Estimates, from a fitted model

For each compound: ML-estimated longitudinal sound speed [km/s]; ML-estimated enthalpy of formation from the elements [eV/atom]; ML-estimated Debye temperature [kelvin]; ML-estimated volume per atom [Å³]
LiCrSe2 | 4.3 -1.0 286 18.20